# Neural-network predictions for real and hypothetical materials (not calculations)

amorphous Co70Nb14B16
functional: ML-r2SCAN meta-GGA
remark: a learned potential made the glass
density ρ: 8.53 g/cm^3

amorphous 68.1Na2O–21.8SiO2–10.1HfO2 (mol%)
functional: ML-r2SCAN meta-GGA
remark: a learned potential made the glass
static relative permittivity: 8.5

BH2NO5SiSr2 (P21)
functional: ML-HSE06 hybrid DFT
predicted energy gap: 5.95 eV

cubic praseodymium dihydride (110)/tetragonal AlGaAs2(100) [zincblende (110)]
functional: ML-r2SCAN+rVV10 with HSE06 band edges
remark: this method failed a lab check; 4f levels left out
n-type barrier height: 0.70 eV

AsGa4P2Sb (I-4)
functional: ML-r2SCAN+rVV10
remark: without LO-TO splitting
highest Γ-point phonon frequency: 354 1/cm

amorphous Sn88Co12 oxide
functional: ML-r2SCAN+rVV10
remark: a learned potential made the glass
density ρ: 6.49 g/cm^3

KNbO2 (Cm)
functional: ML-DD-r2SCANH with spin-orbit coupling
predicted energy gap: 1.92 eV

Lu6Mn6Tb (P6/mmm)
functional: ML-r2SCAN meta-GGA
ΔEf: -0.05 eV per atom

BBa2Br3CsO10Ta3 (Pm)
functional: ML-HSE06 hybrid DFT
electronic dielectric constant: 3.61

Cd2STe (Fdd2)
functional: ML-r2SCAN+rVV10
κL (avg., isotopically pure, 300 K, r2SCAN-BTE): 2.54 W/m·K

interface between scandium dodecaboride and cadmium selenide (0001)
functional: ML-r2SCAN meta-GGA
interfacial energy γ: 1.28 J/m²

Cu4F18LuMg3Na (P-31c)
functional: ML-r2SCAN+U and HSE06
electronic dielectric constant: 2.16